Machine-learning estimates, not calculations

According to ML-predicted r2SCAN+rVV10, P4/mmm CuAu(110) on Fm-3m PtSn2(111) has a work of separation (WoS) of 1.81 J/m².

At the ML-predicted r2SCAN+rVV10 level, oP10-CrB4(001) on top of cubic SrPd2(111) shows a work of separation (WoS) of 2.48 J/m².

At the ML-predicted r2SCAN+rVV10 level, tetragonal Zr2Si(001) on top of rhombohedral GaBO3(10-11) (remark: this method failed a lab check: work of separation) shows a work of separation (WoS) of 2.74 J/m².

At the ML-predicted r2SCAN+rVV10 level, trigonal CaMg2As2(10-11) on top of tetragonal LaOBr(001) shows a work of separation (WoS) of 0.36 J/m².

According to ML-predicted r2SCAN+rVV10, rock-salt ErAs(100) on top of fcc Cu(110) has a work of separation (WoS) of 1.95 J/m².

According to ML-predicted r2SCAN+rVV10, C2/m TaSb2(10-1) on Im-3m Cr(100) has a work of separation (WoS) of 2.28 J/m².

At the ML-predicted r2SCAN+rVV10 level, PbFCl-type BaHCl(001) on top of trigonal SrMg2As2(10-11) shows a work of separation (WoS) of 0.44 J/m².

At the ML-predicted r2SCAN+rVV10 level, fcc Cu(100) on top of tetragonal Ti5Se4(110) shows a work of separation (WoS) of 1.54 J/m².

According to ML-predicted r2SCAN+rVV10, bcc Na(110) on top of orthorhombic SrNbO3(100) has a work of separation (WoS) of 0.75 J/m².

At the ML-predicted r2SCAN+rVV10 level, P63/mmc Ta2GaC(0001) on C2/m In2Si2O7(110) (remark: this method failed a lab check: work of separation) shows a work of separation (WoS) of 2.87 J/m².

According to ML-predicted r2SCAN+rVV10, orthorhombic Mo2C(010) on top of hexagonal Nb2GaC(0001) has a work of separation (WoS) of 5.05 J/m².

At the ML-predicted r2SCAN+rVV10 level, P-3m1 Nd2O2Se(0001) on P63mc InN(0001)A shows a work of separation (WoS) of 1.83 J/m².

According to ML-predicted r2SCAN+rVV10, hexagonal PdTe(0001) on top of orthorhombic V6Si5(011) has a work of separation (WoS) of 2.93 J/m².

At the ML-predicted r2SCAN+rVV10 level, hexagonal V2AlC(0001) on top of hexagonal ZnO(11-20) (remark: this method failed a lab check: work of separation) shows a work of separation (WoS) of 3.98 J/m².

At the ML-predicted r2SCAN+rVV10 level, Al(111) on Ca-terminated CaSnO3(010) (remark: this method failed a lab check: a work of adhesion's change between two substrates) shows an interfacial cleavage energy of 1.3 J/m².

At the ML-predicted r2SCAN+rVV10 level, trigonal Tm2O2S(0001) on top of 6H SiC(0001)B shows a work of separation (WoS) of 1.91 J/m².

According to ML-predicted r2SCAN+rVV10, orthorhombic PbZrO3(100) on top of cubic CsPbCl3(110) has a work of separation (WoS) of 0.39 J/m².

According to ML-predicted r2SCAN+rVV10, orthorhombic Fe3Al2Si4(021) on top of fcc Ni(100) has a work of separation (WoS) of 5.2 J/m².

At the ML-predicted r2SCAN+rVV10 level, tetragonal InPS4(100) on top of wurtzite-derived Mg2PN3(100) shows a work of separation (WoS) of 0.49 J/m².

According to ML-predicted r2SCAN+rVV10, kagome CoSn(20-21) on top of tetragonal Ir3Si(101) has a work of separation (WoS) of 3.56 J/m².

At the ML-predicted r2SCAN+rVV10 level, CsCl-type LiTl(111) on top of hexagonal Zr(0001) shows a work of separation (WoS) of 2.1 J/m².

According to ML-predicted r2SCAN+rVV10, fcc Pd(100) on top of monoclinic HfSe3(101) (remark: this method failed a lab check: work of separation) has a work of separation (WoS) of 2.04 J/m².

At the ML-predicted r2SCAN+rVV10 level, I41/amd YSi2(001) on I4/mmm XeF2(101) (remark: this method failed a lab check: work of separation) shows a work of separation (WoS) of 2.79 J/m².

According to ML-predicted r2SCAN+rVV10, fcc Co(110) on top of tetragonal Zr2Ni(211) has a work of separation (WoS) of 4.55 J/m².

At the ML-predicted r2SCAN+rVV10 level, cubic Bi2Sn2O7(110) on top of cubic BaF2(110) shows a work of separation (WoS) of 0.56 J/m².

According to ML-predicted r2SCAN+rVV10, rhombohedral Sr2NI(0001) on top of tetragonal TlInSe2(100) has a work of separation (WoS) of 0.56 J/m².

At the ML-predicted r2SCAN+rVV10 level, cubic LuMg(110) on top of cuprite Cu2O(110) (remark: this method failed a lab check: work of separation) shows a work of separation (WoS) of 2.94 J/m².

At the ML-predicted r2SCAN+rVV10 level, P3121 BiPO4(10-10) on P-3m1 HfS2(0001) shows a work of separation (WoS) of 0.11 J/m².

According to ML-predicted r2SCAN+rVV10, cubic V3Ge(100) on top of tetragonal AgTaF6(001) (remark: this method failed a lab check: work of separation) has a work of separation (WoS) of 1.46 J/m².

At the ML-predicted r2SCAN+rVV10 level, orthorhombic Cs2S3(110) on top of cubic Li2S(111) shows a work of separation (WoS) of 0.23 J/m².

According to ML-predicted r2SCAN+rVV10, tetragonal LaOF(100) on top of tetragonal Sr3Ti2O7(001) has a work of separation (WoS) of 1.33 J/m².

At the ML-predicted r2SCAN+rVV10 level, Fd-3m ZnAl2O4(110) on Pm-3m CsAu(110) shows a work of separation (WoS) of 0.73 J/m².